Predictions of a model fitted to DFT for real and hypothetical materials

* hexagonal AlZrGa in P-62m, no. 189: ML-r2SCAN electronic density of states at the Fermi level N(E_F) 0.267 per eV per atom
* orthorhombic HoRhAl in Pnma, no. 62: ML-r2SCAN electronic density of states at the Fermi level N(E_F) 0.512 per eV per atom
* trigonal Gd₃MgZn₄Co₁₂B₄ in P3m1, no. 156: ML-r2SCAN electronic density of states at the Fermi level N(E_F) 0.529 per eV per atom
* monoclinic La₇Pt₅ in C2/m, no. 12: ML-r2SCAN electronic density of states at the Fermi level N(E_F) 0.80 per eV per atom
* Y2PtIn8 in P4/mmm: ML-r2SCAN electronic density of states at the Fermi level N(E_F) 0.364 per eV per atom
* orthorhombic HfWSi in Fmmm, no. 69: ML-r2SCAN electronic density of states at the Fermi level N(E_F) 0.432 per eV per atom
* orthorhombic VMn₆Nb in Amm2, no. 38: ML-r2SCAN electronic density of states at the Fermi level N(E_F) 0.669 per eV per atom
* cubic Cu₃PdV₄O₁₂ in Im-3, no. 204: ML-r2SCAN+U electronic density of states at the Fermi level N(E_F) 0.224 per eV per atom